These calculated values have been blurred a little, so none is exact.

Based on approximate r2SCAN+rVV10, the separation work for CaGeN2(110) (I-42d) on LaNbO4(22-1) (C2/c) is estimated at about 2.14 J/m².
At the approximate HSE06 level, the energy of the highest-lying transition state in which the impurity atom moves for migration of the Mg_Y–V_Y pair in bixbyite Y2O3 (Ia-3, no. 206, -4 charge state) (remark: The guest and the vacancy have formal charges of one sign, so they may repel, and be kept together only by the definition) is about 1.85 eV.
According to approximate HSE06, the E_bind for neutral defects (energy cost of separating the pair) for the V_O-F_O associate in α-quartz SiO2 (P3221, no. 154) (remark: the host may rearrange around F_O(0)) equals about 0.6 eV.
The approximate HSE06 data give the E_bind for neutral defects (energy cost of separating the pair) for the S_O-Cu_Zn associate in B4 ZnO (remark: Cu_Zn–S_O can rearrange into a lower defect) as about 0.7 eV.
Note that the approximate r2SCAN vacancy formation energy (VFE) for migration of the Al_Ta–V_Ta pair in bcc Ta (Im-3m, no. 229) is about 2.8 eV.
Using approximate r2SCAN with HSE06 band edges, we find that the p-type Schottky barrier for amorphous Al2O3 with a crystalline Ni3Al metal gate, interfacial oxygen 4.5 nm⁻² (remark: a learned potential made the glass; doubtful) is about 2.78 eV.
Approximate r2SCAN puts the segregation energy per point defect for a Σ3(111) grain boundary in Co with a vacancy at the compressed site (6-fold supercell) at 0.32 eV.
Applied to the O_i-Hf_Al associate in alpha-Al2O3 (remark: the host may rearrange around Hf_Al–O_i(-2); the host may rearrange around Hf_Al–O_i(-3); at or just beyond a band edge in HSE06), approximate PBE0 gives the triple acceptor level (2−/3−) above E_v as 9.19 eV.
Property: transition level (0/2−) above E_v; system: the P_Si-B_Si associate in hafnon (HfSiO4); approximate HSE06 value: about 6.1 eV.
Q: What is the approximate r2SCAN three-dimensional migration energy for F_i diffusion in cuprite Cu2O (Pn-3m, no. 224, -1 charge state) (remark: The lowest form's or the saddle's largest moves, in the smaller cell and then in HSE06, add up to over 0.8 Å, so HSE06's value is less sure)? A: 0.0 eV.
With approximate r2SCAN, the E(d = 4.43 Å) − E(nearest pair) for q = -4 (lowest found) for C on O's site next to Sr on Hf's site in HfZrO4 (Pc, an ordered alloy) is -0.9 eV.
Note on Pd3Be on amorphous HfO2 (remark: a learned potential made the glass): unrelaxed W_ad with approximate r2SCAN is 1.47 J/m².
